Estimates, from a fitted model

# ML-estimated bandgap [electron volts]; ML-estimated atomic volume [Å³]
OCo(CN)4, 4.61, 18.0
Bi4Cl3Br0.1I0.9O4, 2.27, 20
Mg2Ba6SrAs6, 1.12, 33
Mn0.04Cu0.96O, 1.41, 10.4
Ta8Mg2O21, 4.39, 11.8
Ba1.18Sr0.82ZnWO6, 3.58, 13.1
AgBiO1.6S0.16Se0.04Te0.2, 1.43, 17.4
Li2As0.4Se (Fm-3m), 2.27, 18.7